We used a machine-learned model to estimate what the named method would give for every value below; these are not calculations or measurements. Some random noise has been added.

The ML-predicted r2SCAN functional places the relaxed adhesion energy (work per area to split the interface, minimized over which surface keeps the impurity) for an interface holding N at 10.2 atoms per nm² between Ru(0001) and PdCoO2(01-12) (delafossite structure) (remark: not checked against measurements) at 1.2 J/m2.
The impurity-modified work of separation obtained with ML-predicted r2SCAN+rVV10 for Hf-ended orthorhombic perovskite-type SrHfO3(010) coated with Ni(111), with 1.2e15 atoms/cm² of C at the boundary (remark: this method failed a lab check: a work of adhesion's change between two substrates) is 1.0 J/m².
The film-substrate work of separation (including relaxation, with the impurity remaining on the surface where it is more stable) for Nb(110) on TiAl-ended antiperovskite-type Ti3AlN(111) with N at 1.00 monolayer coverage between them (remark: this method has passed no lab check, and failed one on pairs that react), according to ML-predicted r2SCAN+rVV10, is about 4.2 J/m².
Question: For a layer of Mo(110) on a substrate of LaScO3(010) (orthorhombic perovskite structure) with F at a dose of 9.2e14 cm^-2 sandwiched between them (remark: not checked against measurements), what is the relaxed work of separation in ML-predicted r2SCAN? Answer: 1.48 J/m².
The ML-predicted r2SCAN prediction for the relaxed film-substrate work of separation of the Sb(0001)/B-ended aluminium diboride-type HfB2(0001) boundary decorated with a sheet density of 6.9e14 H atoms per cm² (remark: not checked against measurements) is 0.1 J/m2.
Property: relaxed work of separation; system: Ba(110) in contact with rock salt-type TiC(110) across an interface containing an amount of S equivalent to 1.33 ML (remark: this method has passed no lab check, and failed one on pairs that react); ML-predicted r2SCAN+rVV10 value: 0.94 J/m2.
The short answer is that the ML-predicted r2SCAN+rVV10 film-substrate work of separation (including relaxation, with the impurity remaining on the surface where it is more stable) for a film of Tl(0001) on MoSi2(101) (molybdenum disilicide structure) with 1.3e15 atoms/cm² of Mg at the interface (remark: this method has passed no lab check, and failed one on pairs that react) is 1.18 J/m².
Checked the ML-predicted r2SCAN interfacial work of separation for the Rh(111)/YF3(010) (β-YF3 structure) interface with a sheet density of 1.2e15 P atoms per cm² (remark: not checked against measurements) and got about 0.1 J/m².
The predicted relaxed interfacial work of separation for an overlayer of Sn(100) on rock salt-type VC(110) with H at a dose of 7.6e14 cm^-2 at the buried interface (remark: this method has passed no lab check, and failed one on pairs that react), using ML-predicted r2SCAN+rVV10, is 1.0 J/m².
Within the ML-predicted r2SCAN approximation, the work of separation for N-ended TaN(0001) (tungsten carbide structure) coated with In(101), with a sheet density of 1.3e15 C atoms per cm² at the boundary (remark: not checked against measurements) takes the value 0.6 J/m².
For the Pb(111)/Hf-ended HfB2(0001) (aluminium diboride structure) interface after the addition of N at a coverage of 1.29 ML (remark: this method has passed no lab check, and failed one on pairs that react), the relaxed separation energy per unit area expected from ML-predicted r2SCAN+rVV10 is 1.00 J/m2.
Modelling Ru(0001) bonded to YF3(001) (β-YF3 structure) with B at a coverage of 1/4 ML in between (remark: not checked against measurements) with ML-predicted r2SCAN, one finds that the relaxed work of adhesion is 0.6 J/m².
For the Ag(111)-on-CoSi2(111) (fluorite structure) interface carrying 4.7 C atoms per square nanometre (remark: not checked against measurements), the relaxed work of separation (cost per unit area of detaching the film, with the impurity on the more favourable face) expected from ML-predicted r2SCAN is about 1.08 J/m².
